# Estimates from a network trained on simulations for known or invented materials (not simulated directly)

| Compound | Symmetry | Functional | Remark | Result |
|---|---|---|---|---|
| amorphous Nb57Ta43 oxide | - | ML-r2SCAN with HSE06's shift | a learned potential made the glass; this method failed a lab check | estimated Tauc gap 4.25 eV |
| Fe7NiO8 | R3m | ML-r2SCAN+U | - | shear elastic modulus 48.6 GPa |